Estimates, from a fitted model

ML-estimated band gap [eV]
ZrS₀.₆Se₁.₄: 1.24
ZrGaS4: 2.14
CsSc₀.₅₈S₁.₄₂O₆: 5.98
InGaSe3: 2.12
Sr₂LiCCl₃O₂: 5.35
BaNbSiO₅: 2.45
SmBSe₃: 1.93
Tl₂Cu₂SnSe₄: 1.04
SrLa₂NiO₅: 2.48
ZnHg2CdTe4 [I-42m]: 0.54
NaAg₂SbO₄: 2.36
Bi₂S₂.₀₇Se₀.₉₃: 0.59
Er0.85Al0.15In3S6: 1.56
Rb₂PtSe₂: 1.62
Co₀.₈O₀.₂C₂S₂N₂: 3.07
Zn₀.₀₄Cd₀.₉₆Se: 1.75
P2H18C6BrN: 5.38
KBiZn₂O₃Cl₂: 3.89
Cu₇GeIO₅: 1.94
Dy₂Ti₂Se₇: 0.29
InAgS₁.₈₄W₀.₁₆O₈: 3.85
K₂La₂Zr₃O₁₀: 4.88
Cs2PdS6P2: 2.13
rhombohedral RbZn₂BN₂O₃ [R32]: 4.40
GdCu₂.₈₈Cs₀.₁₂S₃: 1.79
Hg₃As₀.₉₅P₀.₀₅Se₄Br: 2.14
Ba3La6Co3SiO17: 2.27
Y(AgS)₃: 1.80
Sr4InAgSe6: 2.21
Ba₆Ge₅.₅Cu₁.₅Se₁₆: 1.81
LiGa₀.₇Al₀.₃O₂: 5.86
Fe(ClO₃)₃: 3.00